Formula, Method, Remark, Result
"film of Sb3Hf on a-HfSiO4, interfacial oxygen 4.5 nm⁻²", ML-r2SCAN, a learned potential made the glass, ideal work of separation with unrelaxed surfaces 1.8 J/m2
crystalline W3Mg on amorphous HfO2 with 4.5 O/nm² between them, ML-r2SCAN, a learned potential made the glass; this method failed a lab check, gate electrode EWF 3.9 eV